Estimates from a network trained on simulations for materials that may not exist:

With ML-r2SCAN with hybrid band edges, we obtain for amorphous Al0.8Si0.2O0.97N0.42 on SiGe (remark: a learned potential made the glass; this method failed a lab check) an electron barrier height of 1.95 eV.
Calculations on a neutral vacancy on the In sublattice in CaCo₄In₆ in I4̄2m (indium-rich environment) with ML-r2SCAN meta-GGA yield a formation energy E_f of 1.63 eV.
Calculations on amorphous La64Hf36 oxynitride with 7% N with ML-r2SCAN+rVV10 (remark: a learned potential made the glass) yield a modulus of elasticity in tension of 94 GPa.
With ML-r2SCAN meta-GGA, we obtain for dicopper antimonide deposited on c-BN(001) an interface energy of 4.85 J/m^2.
Calculations on the Ge₀.₉₃₇₅Si₀.₀₆₂₅/Sn₀.₀₃₁₂₅Ge₀.₉₆₈₇₅ interface (substrate: Ge(110)) with ML-HSE06 + SOC (remark: this method failed a lab check) yield a VBO (Si₀.₀₆₂₅Ge₀.₉₃₇₅ relative to Ge₀.₉₆₈₇₅Sn₀.₀₃₁₂₅) of -0.12 eV.
Calculations on Zn₀.₅₆Zr₀.₄₄O₁.₄₄ glass with ML-r2SCAN meta-GGA (remark: a learned potential made the glass) yield a total dielectric constant (electronic + ionic) of 19.0.
Calculations on a Fe₄CoSiAl₂(213) slab in I4/mcm with ML-r2SCAN meta-GGA yield a surface energy γ of 2.11 J/m^2.
Calculations on FeW₂O₆ in Immm with ML-r2SCAN meta-GGA yield a K_0 of 232 GPa.
Calculations on tin diselenide (0001)/beryllium oxide (101̄0) with ML-r2SCAN+rVV10 (remark: this method failed a lab check) yield a work of interfacial separation of 0.32 J/m^2.
Calculations on Rh₂IrTe₃ in P6₃/mmc with ML-r2SCAN+rVV10 yield a K_0 of 150 GPa.
With ML-r2SCAN+rVV10, we obtain for a Ru₅B₂(201) slab in C2/c a work function φ of 4.96 eV.
Calculations on Ti₀.₇₆La₀.₁₃Nb₀.₁₁O₁.₉₉ glass with ML-r2SCAN+rVV10 (remark: a learned potential made the glass) yield a modulus of elasticity in tension of 112 GPa.